Compound, Space group, Case, Functional, Remark, Result
triclinic XeTe₄O₄F₂₀, "P1̄, No. 2", -, ML-DFT (r2SCAN), -, predicted band gap 3.2 eV
C in Ru at 500 K, -, -, ML-DFT (r2SCAN), -, free energy of segregation to grain boundaries -1.1 eV
tetragonal MnCdFe₂S₄, "I4/mmm, No. 139", "Mn_S + S_Mn antisite pair, charge: 0", ML-DFT (r2SCAN), -, energy to exchange two nearby atoms 4.7 eV
monoclinic La₄ZnAl, "C2/m, No. 12", -, ML-DFT (r2SCAN), -, formation energy -0.2 eV per atom
ScRh₃ (100) [Pm3̄m] grown on C (110) [Fd3̄m], -, -, ML-r2SCAN+rVV10, this method failed a lab check, work of separation 5.2 J/m²
WSi₃/a-SiO₂ interface, -, -, ML-DFT (r2SCAN), a learned potential made the glass; this method failed a lab check, effective work function 4.4 eV
Ti2TcRh, Pna21, -, ML-DFT (r2SCAN), -, predicted band gap 0.0 eV
GaN (0001) with an AuSb₂ overlayer, -, -, ML-r2SCAN with HSE06 band edges, this method failed a lab check, electron barrier 0.7 eV